Rough figures, taken from calculations and perturbed at random

Calculations on the Si–Zr complex (SiAl–ZrAl) in sapphire (aluminum(III) oxide) with approximate HSE06 hybrid DFT yield a trap depth E_c − E_t (0/2−) of 1.26 eV.

Calculations on Al at the Si position (AlSi) in zircon (ZrSiO4) with approximate HSE06 hybrid DFT yield a trap depth E_c − E_t (0/1−) of 6.31 eV.

With approximate HSE06 hybrid DFT, we obtain for Cl on Se's site next to In on Zn's site in zinc-blende ZnSe in F-43m a trap depth E_c − E_t (2+/0) of 0.57 eV.

With approximate HSE06 hybrid DFT, we obtain for Sc on Hf's site next to Y on Hf's site in monoclinic HfO2 in P21/c (remark: the host may rearrange around Sc_Hf–Y_Hf(+2); the host may rearrange around Sc_Hf–Y_Hf(+1)) a trap depth E_c − E_t (2+/1+) of 5.56 eV.

With approximate HSE06 hybrid DFT, we obtain for a vacancy of O next to interstitial H in tetragonal SrTiO3 in I4/mcm (remark: sensitive to the host's soft mode; the perfect host can distort, which the reference lacks; the atom fills the vacancy) a trap depth E_c − E_t (3+/1+) of 0.79 eV.

With approximate HSE06 hybrid DFT, we obtain for the C–C complex (C(i)–C(i)) in 4H-carborundum a trap depth E_c − E_t (1+/0) of 2.51 eV.

Calculations on the B–vacancy complex (BMg–VO) in magnesium monoxide (MgO) with approximate HSE06 hybrid DFT (remark: B_Mg–v_O can rearrange into a lower defect) yield a trap depth E_c − E_t (0/1−) of 1.39 eV.

Calculations on N on O's site next to N on O's site in rutile SnO2 in P42/mnm with approximate HSE06 hybrid DFT yield a trap depth E_c − E_t (2+/0) of 0.96 eV.

With approximate HSE06 hybrid DFT, we obtain for Mg on Zr's site next to interstitial F in monoclinic ZrO2 in P21/c (remark: Mg_Zr–F_i(-1) can rearrange into a lower defect; Mg_Zr–F_i can rearrange into a lower defect) a trap depth E_c − E_t (1−/3−) of 3.2 eV.